ML-r2SCAN and r2SCAN+rVV10 gives ScGeSbS4 (P4/nbm) an optical permittivity ε_opt of 10.7.